Values estimated by a neural network for materials that may not exist.

- TiN(001) on SrO-ended SrTiO3(001) (cubic perovskite structure): ML-r2SCAN+rVV10 with HSE06 band edges Schottky barrier height for electrons 0.08 eV
- K(110) on a fluorite-type CaF2(111) substrate: ML-r2SCAN+rVV10 with HSE06 band edges Schottky barrier height for electrons 1.55 eV
- Ta(110) on a BN(110) (zinc blende type) substrate: ML-r2SCAN+rVV10 with HSE06 band edges Schottky barrier height for electrons 3.26 eV
- TiN(001) on a scheelite-type PbWO4(001) substrate: ML-r2SCAN+rVV10 with HSE06 band edges Schottky barrier height for electrons 0.64 eV
- Sn(100) on a zircon-type HfSiO4(101) substrate: ML-r2SCAN+rVV10 with HSE06 band edges Schottky barrier height for electrons 3.54 eV
- Zn(0001) on a BaO-terminated cubic perovskite-type BaTiO3(001) substrate: ML-r2SCAN+rVV10 with HSE06 band edges Schottky barrier height for electrons 1.05 eV
- RuAl(110) on a monazite-type LaPO4(001) substrate: ML-r2SCAN+rVV10 with HSE06 band edges Schottky barrier height for electrons 3.17 eV
- Al3Sc(111) on CaMoO4(001) (scheelite structure): ML-r2SCAN+rVV10 with HSE06 band edges Schottky barrier height for electrons 0.47 eV
- CuPd(110) on HfO2(101) (tetragonal zirconia structure): ML-r2SCAN+rVV10 with HSE06 band edges Schottky barrier height for electrons 2.70 eV
- RuAl(110) on a fluorite-type PbF2(111) substrate: ML-r2SCAN+rVV10 with HSE06 band edges Schottky barrier height for electrons 2.31 eV
- Co(0001) on a fluorite-type CeO2(110) substrate: ML-r2SCAN+rVV10 with HSE06 band edges Schottky barrier height for electrons 0.79 eV
- In(101) on Y2SiO5(001) (X2 oxyorthosilicate structure): ML-r2SCAN+rVV10 with HSE06 band edges Schottky barrier height for electrons 2.80 eV